# Learned estimates of DFT results for materials that may not exist

When Ca₄BPPt₁₆ (P4/mmm) is calculated with ML-r²SCAN, the estimated band gap is 0.0 eV.